Neural-network predictions for materials that may not exist (not calculations):

We ran ML-r²SCAN on ZnZr on amorphous SiO2 (remark: a learned potential made the glass) and found that its unrelaxed work of separation is 1.27 J/m2.

We ran ML-r²SCAN on crystalline Cu₃Ta/amorphous HfO₂, interfacial oxygen 7 nm⁻² (remark: a learned potential made the glass) and found that its unrelaxed work of separation is 3.47 J/m2.

When Sr/amorphous Al₂O₃ is calculated with ML-r²SCAN (remark: a learned potential made the glass), the unrelaxed work of separation is 2.55 J/m2.

We ran ML-r²SCAN on crystalline Sc₃Zr/amorphous Al₂O₃, interfacial oxygen 2 nm⁻² (remark: a learned potential made the glass) and found that its unrelaxed work of separation is 4.16 J/m2.

We ran ML-r²SCAN on ScRe/amorphous Al₂O₃ (remark: a learned potential made the glass) and found that its unrelaxed work of separation is 3.55 J/m2.

When largely disordered AuRu/amorphous HfO₂ is calculated with ML-r²SCAN (remark: a learned potential made the glass), the unrelaxed work of separation is 1.11 J/m2.

When Sb₃Au/amorphous SiO₂ is calculated with ML-r²SCAN (remark: a learned potential made the glass), the unrelaxed work of separation is 0.05 J/m2.

When Ba3Ni on amorphous HfO2 with 4.5 O/nm² between them is calculated with ML-r²SCAN (remark: a learned potential made the glass), the unrelaxed work of separation is 2.67 J/m2.

When AlTc on amorphous HfO2 is calculated with ML-r²SCAN (remark: a learned potential made the glass), the unrelaxed work of separation is 2.31 J/m2.

When crystalline TaZr on amorphous HfSiO4 is calculated with ML-r²SCAN (remark: a learned potential made the glass), the unrelaxed work of separation is 2.81 J/m2.

When Bi₃Ta/amorphous HfO₂ is calculated with ML-r²SCAN (remark: a learned potential made the glass), the unrelaxed work of separation is 0.26 J/m2.

We ran ML-r²SCAN on crystalline NbAlN₂/amorphous HfO₂ (remark: a learned potential made the glass) and found that its unrelaxed work of separation is 2.95 J/m2.

We ran ML-r²SCAN on Zr3Pt on amorphous HfO2 (remark: a learned potential made the glass) and found that its unrelaxed work of separation is 3.54 J/m2.

We ran ML-r²SCAN on CrTi/amorphous ZrO₂ (remark: a learned potential made the glass) and found that its unrelaxed work of separation is 4.21 J/m2.

We ran ML-r²SCAN on crystalline Zr₃Cd/amorphous ZrO₂ (remark: a learned potential made the glass) and found that its unrelaxed work of separation is 3.89 J/m2.

When Cd/amorphous Al₂O₃, interfacial oxygen 4.5 nm⁻² is calculated with ML-r²SCAN (remark: a learned potential made the glass), the unrelaxed work of separation is 2.66 J/m2.